- cubic MgAl2O4(100) covered by orthorhombic perovskite NdGaO3(001), lattice match 2: ML-r2SCAN+rVV10 with HSE06 band edges (remark: 4f levels left out) hole barrier from the film into the substrate 0.49 eV
- I-42d ZnSnAs2(100) on P4/nmm TmOBr(001): ML-r2SCAN+rVV10 with HSE06 band edges (remark: 4f levels left out) hole barrier from the film into the substrate 2.90 eV
- cubic BaSnO3(100) covered by tetragonal MnO2(100), lattice match 2: ML-r2SCAN+rVV10 with HSE06 band edges hole barrier from the film into the substrate 0.21 eV
- Pmc21 AlInN2(110) [wurtzite (10-10)] on I-42d CuInS2(101): ML-r2SCAN+rVV10 with HSE06 band edges hole barrier from the film into the substrate -1.07 eV
- TiO2(100) [P42/mnm] covered by cubic CuCl(100): ML-r2SCAN+rVV10 with HSE06 band edges hole barrier from the film into the substrate 2.20 eV
- cubic ZnS(110) covered by monoclinic HgCdO2(11-1): ML-r2SCAN+rVV10 with HSE06 band edges hole barrier from the film into the substrate -0.50 eV
- tetragonal CdAs2(100) covered by trigonal La2O3(0001): ML-r2SCAN+rVV10 with HSE06 band edges hole barrier from the film into the substrate -2.31 eV
- P21/c Bi2O3(010) on Pa-3 MgSe2(100): ML-r2SCAN+rVV10 with HSE06 band edges hole barrier from the film into the substrate -0.82 eV
- proustite Ag3AsS3(11-20) covered by hexagonal MoTe2(0001): ML-r2SCAN+rVV10 with HSE06 band edges hole barrier from the film into the substrate -0.33 eV
- P-62m CaAgP(10-10) on P21/m Zn3Mo2O9(001): ML-r2SCAN+rVV10 with HSE06 band edges hole barrier from the film into the substrate 3.70 eV
- cubic SiGe(110) covered by cubic CdF2(111): ML-r2SCAN+rVV10 with HSE06 band edges hole barrier from the film into the substrate -4.82 eV
- cubic SrCl2(111) covered by tetragonal Cu2S(101): ML-r2SCAN+rVV10 with HSE06 band edges hole barrier from the film into the substrate 2.77 eV